Machine-learning estimates, not calculations

When an arsenic–arsenic defect pair (As_O–As_O) in bixbyite In₂O₃ is calculated with ML-predicted hybrid DFT (HSE06) (remark: shallow levels aren't counted), the trap depth Ec − Et (2+/0) is 0.51 eV. When Be on Si's site next to C on O's site in α-quartz SiO2 [P3221] is calculated with ML-predicted hybrid DFT (HSE06) (remark: shallow levels aren't counted), the trap level Et − Ev (+/0) is 3.1 eV. When Ge migration by the interstitial mechanism in ZrSiO4 [I41/amd] (zircon-type, charge 0) is calculated with surrogate DFT (r2SCAN), the migration barrier is 0.41 eV. We ran ML-estimated hybrid DFT (HSE06) on a germanium–niobium defect pair (Ge_Al–Nb_Al) in wurtzite AlN [P6₃mc, #186] and found that its binding energy (Ge_Al⁻ + Nb_Al⁰ → (Ge_Al–Nb_Al)⁻, energy cost of separating the pair) is 1.03 eV. When a beryllium–nitrogen defect pair (Be_Zr–Nᵢ) in m-ZrO₂ is calculated with surrogate hybrid DFT (HSE06), the binding energy (Be_Zr²⁻ + Nᵢ⁺ → (Be_Zr–Nᵢ)⁻, energy cost of separating the pair) is 1.94 eV. When a scandium–silicon defect pair (Sc_Hf–Si_O) in monoclinic HfO₂ is calculated with ML-predicted hybrid DFT (HSE06), the binding energy (Sc_Hf⁻ + Si_O²⁻ → (Sc_Hf–Si_O)³⁻, energy cost of separating the pair) is -0.37 eV. We ran estimated hybrid DFT (HSE06) on a fluorine–lithium defect pair (Fᵢ–Liᵢ) in B4 ZnO and found that its binding energy (Fᵢ⁰ + Liᵢ⁺ → (Fᵢ–Liᵢ)⁺, energy cost of separating the pair) is 0.39 eV. When Si on La's site next to Si on La's site in hexagonal La2O3 [P-3m1] is calculated with estimated hybrid DFT (HSE06) (remark: shallow levels aren't counted), the trap level Et − Ev (0/2-) is 4.7 eV. When a manganese–zirconium defect pair (Mn_W–Zr_W) in tungstenite (WS₂) [P6₃/mmc, #194] is calculated with ML-hybrid DFT (HSE06), the binding energy (EF at the VBM, energy cost of separating the pair) is 0.48 eV. When a lithium–chromium defect pair (Li_Ga–Crᵢ) in β-Ga₂O₃ is calculated with ML-predicted hybrid DFT (HSE06), the binding energy (neutral pair from neutral constituents, energy cost of separating the pair) is 6.39 eV. We ran estimated hybrid DFT (HSE06) on Cl on N's site next to interstitial O in h-BN [P63/mmc] (remark: shallow levels aren't counted) and found that its trap level Et − Ev (0/-) is 4.27 eV. We ran ML-hybrid DFT (HSE06) on a beryllium–tin defect pair (Be_Y–Sn_Y) in cubic Y₂O₃ and found that its binding energy (neutral pair from neutral constituents, energy cost of separating the pair) is 3.9 eV. When diffusion of interstitial copper in SiC [P6₃mc, #186] (4H, neutral) is calculated with ML-DFT (r2SCAN), the migration barrier is 1.22 eV. When a beryllium–fluorine defect pair (Beᵢ–Fᵢ) in hexagonal GaN is calculated with ML-hybrid DFT (HSE06), the binding energy (Beᵢ²⁺ + Fᵢ⁻ → (Beᵢ–Fᵢ)⁺, energy cost of separating the pair) is 1.62 eV. When Ga on Si's site next to Pt on Ge's site in zinc-blende SiGe [F-43m] (an ordered alloy) is calculated with estimated hybrid DFT (HSE06) (remark: shallow levels aren't counted), the trap level Et − Ev (0/-) is 0.44 eV. We ran ML-predicted hybrid DFT (HSE06) on an yttrium–hydrogen defect pair (Y_Ga–Hᵢ) in cubic GaP and found that its binding energy (Y_Ga⁰ + Hᵢ⁺ → (Y_Ga–Hᵢ)⁺, energy cost of separating the pair) is 0.41 eV. We ran surrogate hybrid DFT (HSE06) on a carbon–sodium defect pair (Cᵢ–Naᵢ) in diamond cubic Si and found that its binding energy (EF at midgap, energy cost of separating the pair) is 0.64 eV. We ran surrogate hybrid DFT (HSE06) on a scandium atom occupying a titanium lattice site adjacent to a vanadium interstitial in tetragonal SrTiO₃ and found that its binding energy (neutral pair from neutral constituents, energy cost of separating the pair) is 2.79 eV. When a niobium–strontium defect pair (Nb_Ga–Sr_Ga) in zinc-blende GaAs is calculated with ML-estimated hybrid DFT (HSE06), the binding energy (Nb_Ga⁰ + Sr_Ga⁻ → (Nb_Ga–Sr_Ga)⁻, energy cost of separating the pair) is 0.12 eV. We ran surrogate hybrid DFT (HSE06) on a lanthanum–tungsten defect pair (La_Ga–W_Ga) in zinc-blende GaSb (remark: shallow levels aren't counted) and found that its trap level Et − Ev (+/0) is 0.52 eV. We ran estimated hybrid DFT (HSE06) on a fluorine–germanium defect pair (F_O–Ge_Mg) in rock-salt MgO and found that its binding energy (neutral pair from neutral constituents, energy cost of separating the pair) is 1.47 eV. We ran ML-predicted hybrid DFT (HSE06) on a beryllium–yttrium defect pair (Be_Zr–Y_Zr) in hafnium zirconium oxide (HfZrO₄) [Pc, #7] (an ordered alloy) (remark: shallow levels aren't counted) and found that its trap depth Ec − Et (-/3-) is 3.78 eV. We ran ML-hybrid DFT (HSE06) on a magnesium–titanium defect pair (Mg_Al–Ti_La) in rhombohedral LaAlO₃ [R-3c, #167] (remark: shallow levels aren't counted) and found that its trap level Et − Ev (+/0) is 0.37 eV. We ran surrogate hybrid DFT (HSE06) on Ag on Al's site next to interstitial F in α-Al2O3 [R-3c] and found that its binding energy (Ag_Al⁰ + Fᵢ⁰ → (Ag_Al–Fᵢ)⁰, energy cost of separating the pair) is 0.99 eV.